Machine-learning estimates, not calculations

According to ML-predicted r²SCAN, Hf migration by the vacancy mechanism in SiC (P63mc) (4H, on Si's site, paired with a vacancy of Si, charge 0) has a migration barrier of 5.41 eV.
At the ML-r²SCAN level, N diffusing interstitially in corundum Al2O3 (+1 charge state) shows a migration barrier of 2.71 eV.